Neural-network predictions for real and hypothetical materials (not first-principles results).

ML-r²SCAN with HSE06 band edges run on tetragonal Sr2YHO3 (space group P4/nmm), vacant H site (VH) (remark: further charges may be stable) finished: (+/0) donor level below the conduction band = 1.64 eV
ML-DFT (r2SCAN) run on orthorhombic Ta2Pd6Al (space group Fmmm) finished: second-order elastic constant C66 = 94.5 GPa
ML-r²SCAN+rVV10 run on tetragonal Y7Ga8B4Cl7O25 (space group P4/nmm) finished: energy separation between the two highest valence bands = 0.000 eV
ML-r²SCAN, against HSE06's band edges run on K2V2Ru3S2O16 (space group P-1), N on O's site finished: depth of the defect's deepest level from the nearer band edge = 0.86 eV
ML-r²SCAN+rVV10 run on triclinic YIr2O7 (space group P-1) finished: calculated density = 8.03 g cm⁻³
ML-DFT (r2SCAN) run on hexagonal YbYAg8Pd12 (space group P-6m2) finished: interband part of Im ε(ω) at a photon energy of 0.5 eV = 82
ML-DFT (r2SCAN) run on rhombohedral Rh2MoGa (space group R-3m) finished: interband part of Im ε(ω) at a photon energy of 5 eV = 9.2
ML-r²SCAN+rVV10 with HSE06 band edges run on Pnma YF3(010) on Fm-3m KBr(100) finished: conduction-band edge of YF3 above that of KBr = 1.34 eV